Ti2N on AlGaSb2(110) | ML-r²SCAN | interfacial energy γ: 1.12 J/m^2
3C-SiC(110)/Ni3Ge interface | ML-r²SCAN | interfacial energy γ: 1.88 J/m^2
InGaP2(110)/IrGe interface | ML-r²SCAN | interfacial energy γ: 0.74 J/m^2
HfNi2Ga on BAs(001) | ML-r²SCAN | interfacial energy γ: 0.73 J/m^2
Si(110)/Er5Si3 interface, with segregated Ag | ML-r²SCAN | interfacial energy γ: 0.54 J/m^2
CdZnTe2(001)/MnSi interface | ML-r²SCAN | interfacial energy γ: 2.11 J/m^2
Al on ZnO(10-10) | ML-r²SCAN | interfacial energy γ: -4.59 J/m^2
ZnO(000-1)/HfRh interface | ML-r²SCAN | interfacial energy γ: -3.43 J/m^2
Si(110)/PtSn interface, with segregated H | ML-r²SCAN | interfacial energy γ: 0.45 J/m^2
CdZnTe2(110)/CoZn13 interface | ML-r²SCAN | interfacial energy γ: 0.71 J/m^2
Cd2SeTe(001)/NbGe2 interface | ML-r²SCAN | interfacial energy γ: 1.13 J/m^2
ZrRuSi on AlP(001) | ML-r²SCAN | interfacial energy γ: 0.82 J/m^2